# Output of a DFT surrogate for materials that may not exist (not first-principles results)

When MoGaLaO6 (P2_1/m, monoclinic) is calculated with ML-DD-r2SCANH with spin-orbit coupling, the predicted bandgap energy is 4.63 eV.
We ran ML-HSE06 on Ge2TaO6 (R-3, rhombohedral) and found that its predicted bandgap energy is 4.02 eV.